Crystal & Symmetry & Functional & Result \\
\hline
tetragonal Sr₂MgPt₄Sb₃ & #115 & ML-r2SCAN+rVV10 & formation energy per atom including spin-orbit coupling -0.87 eV atom⁻¹ \\
Sr2Ca3Mg3Zr2O12 & C2 & ML-r2SCAN shifted to the HSE06 gap & birefringence Δn at 589 nm 0.027 \\